formula	symmetry	method	remark	current spin polarization [%]
Sc₂Fe₁₇C₃	R3̄m	ML-DFT-r2SCAN	-	51
YSc₃Ru₂	P4/mmm	ML-DFT-r2SCAN	-	7
BaCoGe	P6̄2m	ML-DFT-r2SCAN	-	22
DyV5InFe6Pd3	P4/mmm	ML-DFT-r2SCAN	4f moments left out	22
MnPd15Sb4	P4/mmm	ML-DFT-r2SCAN	-	17
LaCoC	P4₂/mmc	ML-DFT-r2SCAN	-	11
La₆Cu₂In	Immm	ML-DFT-r2SCAN	-	0
AgAl₂Ni₉	R3̄m	ML-DFT-r2SCAN	-	37
Y2Mn4P3C3	C2	ML-DFT-r2SCAN	-	2
TiMnAu₄	P4/mmm	ML-DFT-r2SCAN	-	13
Zr₂PdRu₅	Pbam	ML-DFT-r2SCAN	-	1
Sc3MnCo4	P4/mmm	ML-DFT-r2SCAN	-	39
Ti₄MnCo	P4/mmm	ML-DFT-r2SCAN	-	9
La₂NiPd₃Al₄	P4̄m2	ML-DFT-r2SCAN	-	4
Co₂Rh	Pnma	ML-DFT-r2SCAN	-	38
HfZr₂Sc₃Fe₃Ni₃	Pmma	ML-DFT-r2SCAN	-	29
ScCo2BP	I4mm	ML-DFT-r2SCAN	-	11
Ti₆MnGa₂Fe₂	I4mm	ML-DFT-r2SCAN	-	15
ZrMo₂O₇	C2/c	ML-DFT-r2SCAN	-	83
TaNi₃Fe₈	P3m1	ML-DFT-r2SCAN	-	51
RaNi4Zn	P-6m2	ML-DFT-r2SCAN	-	32
Ba₄CuSn	C2/c	ML-DFT-r2SCAN	-	0
VFe₂ZnC	P4/mmm	ML-DFT-r2SCAN	-	-2
Ba2Fe17Al3	R-3m	ML-DFT-r2SCAN	-	75